At the ML-r2SCAN meta-GGA level, LaPtAgZn₂ (space group P4/nmm) shows an absorption of a small sphere in water (700 to 1350 nm) of 4.60 μm²/μm³.
At the ML-r2SCAN meta-GGA level, Ba2PdIr3Sb4 (space group P-4m2) shows a formation energy with spin-orbit coupling of -0.64 eV/atom.